Surrogate-model predictions

P21/m Ir4Si5(10-1) with a R-3m Sb(0001) overlayer by estimated r2SCAN+rVV10 => work per unit area to separate the interface into two free surfaces 1 J/m2
Pm-3m BaZrO3(110) with a C2/c Ba2ZnO3(010) overlayer by estimated r2SCAN+rVV10 => work per unit area to separate the interface into two free surfaces 1.1 J/m2
Pa-3 CoS2(100) on P63mc MoN(10-10) by estimated r2SCAN+rVV10 => work per unit area to separate the interface into two free surfaces 2.1 J/m2
F-43m HoAuSn(110) with a Pm-3m Pd3Sn(100) overlayer by estimated r2SCAN+rVV10 (remark: this method failed a lab check: work of separation) => work per unit area to separate the interface into two free surfaces 3.2 J/m2
R-3m B(01-12) with a Cmcm Nb2B3(010) overlayer by estimated r2SCAN+rVV10 (remark: this method failed a lab check: work of separation) => work per unit area to separate the interface into two free surfaces 4.2 J/m2
Im-3m K(110) with a Pm-3m TmMg(110) overlayer by estimated r2SCAN+rVV10 => work per unit area to separate the interface into two free surfaces 0.7 J/m2
P-6m2 GaSe(0001) with a F-43m GaN(100) overlayer by estimated r2SCAN+rVV10 => work per unit area to separate the interface into two free surfaces 0.4 J/m2
R-3 ZnTiO3(0001) with a Fm-3m Th(100) overlayer by estimated r2SCAN+rVV10 (remark: this method failed a lab check: work of separation) => work per unit area to separate the interface into two free surfaces 2.3 J/m2
CuAu(101) on Si-ended CoSi(111) (FeSi structure) by estimated r2SCAN+rVV10 (remark: this method has passed no lab check, and failed one on pairs that react) => reversible work per unit area to separate the interface into two free surfaces 2.9 J/m2
I4/mmm In(101) on Fm-3m SrCl2(110) by estimated r2SCAN+rVV10 (remark: this method failed a lab check: work of separation) => work per unit area to separate the interface into two free surfaces 0.3 J/m2
P42/mnm MoO2(100) with a P-6m2 TaN(11-20) overlayer by estimated r2SCAN+rVV10 => work per unit area to separate the interface into two free surfaces 2.1 J/m2
P2/c YTaO4(001) with a P6/mmm NbB2(0001) overlayer by estimated r2SCAN+rVV10 (remark: this method failed a lab check: work of separation) => work per unit area to separate the interface into two free surfaces 2.4 J/m2